Surrogate-model predictions for known or invented materials (not calculations).

[ML-r²SCAN+rVV10] cubic Fe (100)/rhombohedral RbTmO2 (10-14): shortest distance across = 1.98 Å
[ML-r²SCAN+rVV10] fcc Ni (111)/cubic RbCl (100): shortest distance across = 2.55 Å
[ML-r²SCAN+rVV10] rhombohedral CdCl2 (0001)/orthorhombic MgTi2O5 (110): shortest distance across = 2.92 Å
[ML-r²SCAN+rVV10] cubic Ta3Al2C (100)/cubic AlP (110): shortest distance across = 2.03 Å
[ML-r²SCAN+rVV10] orthorhombic HfSi (001)/tetragonal Cu2WS4 (001): shortest distance across = 2.47 Å
[ML-r²SCAN+rVV10] rhombohedral GeSb2Te4 (0001)/rhombohedral B6P (01-12): shortest distance across = 2.19 Å
[ML-r²SCAN+rVV10] cubic Li2Te (110)/cubic RbBr (100): shortest distance across = 2.63 Å
[ML-r²SCAN+rVV10] matlockite-type BaHBr (001)/orthorhombic Sb2S3 (101): shortest distance across = 3.18 Å
[ML-r²SCAN+rVV10] rhombohedral GeSb2Te4 (0001)/tetragonal Sm2O2Te (103): shortest distance across = 3.16 Å
[ML-r²SCAN+rVV10] cubic ScPt3 (111)/cubic CaS (100): shortest distance across = 2.51 Å
[ML-r²SCAN+rVV10] tetragonal BaTiO3 (110)/SiO2 (001) [I-42d]: shortest distance across = 1.62 Å
[ML-r²SCAN+rVV10] Cu3Au-type NbIr3 (100)/orthorhombic TiGe2 (111): shortest distance across = 2.44 Å
[ML-r²SCAN+rVV10] Fm-3m Ag(111) on Cmcm ZrSi2(010), fit 2: shortest distance across = 2.58 Å
[ML-r²SCAN+rVV10] trigonal MgAl2C2 (0001)/B1 MgO (100), fit 2: shortest distance across = 1.99 Å
[ML-r²SCAN+rVV10] tetragonal CrO2 (101)/hexagonal WSe2 (0001): shortest distance across = 2.96 Å
[ML-r²SCAN+rVV10] 6H SiC(0001)B on I41/amd TiO2(101): shortest distance across = 1.59 Å
[ML-r²SCAN+rVV10] tetragonal TbPO4 (110)/rhombohedral CuAlO2 (11-20): shortest distance across = 1.90 Å
[ML-r²SCAN+rVV10] orthorhombic MoGe2 (001)/tetragonal YSi2 (001): shortest distance across = 2.37 Å
[ML-r²SCAN+rVV10] hexagonal NbN (10-10)/hexagonal NbAu2 (11-20), fit 2: shortest distance across = 2.01 Å
[ML-r²SCAN+rVV10] trigonal SiO2 (01-11)/trigonal La2O3 (0001): shortest distance across = 1.59 Å
[ML-r²SCAN+rVV10] MAX-phase V2GaC (0001)/rhombohedral RbPrSe2 (0001): shortest distance across = 3.57 Å
[ML-r²SCAN+rVV10] F-43m InAs(110) on Aem2 Bi2TeO5(100): shortest distance across = 2.23 Å
[ML-r²SCAN+rVV10] P4/mmm PdHg(110) on Fm-3m Rh(111): shortest distance across = 2.66 Å
[ML-r²SCAN+rVV10] Fm-3m Pd(111) on R-3m RbErO2(0001): shortest distance across = 3.36 Å
[ML-r²SCAN+rVV10] B3 BeTe (110)/monoclinic ZnSiO3 (110): shortest distance across = 1.53 Å
[ML-r²SCAN+rVV10] orthorhombic GdAlO3 (001)/hexagonal V2AlC (0001): shortest distance across = 1.98 Å
[ML-r²SCAN+rVV10] hexagonal Hf2S (0001)/hexagonal C (0001): shortest distance across = 2.35 Å
[ML-r²SCAN+rVV10] cubic C (100)/body-centered cubic W (110): shortest distance across = 2.05 Å
[ML-r²SCAN+rVV10] orthorhombic SrHfO3 (001)/B1 MgO (100), fit 2: shortest distance across = 2.06 Å
[ML-r²SCAN+rVV10] cubic Mg2Sn (111)/orthorhombic CaH2 (100): shortest distance across = 1.89 Å
[ML-r²SCAN+rVV10] I4/mmm SrO2(001) on I4/mcm RbN3(001): shortest distance across = 2.66 Å
[ML-r²SCAN+rVV10] Fm-3m Pb(100) on Pm-3m BaZrO3(100), fit 3: shortest distance across = 2.63 Å